Surrogate-model predictions

surrogate HSE06 run on polar orthorhombic HfO2, Mo on Hf's site next to Se on O's site (remark: shallow levels aren't counted) finished: transition level above valence band (+4/+2) = 1.23 eV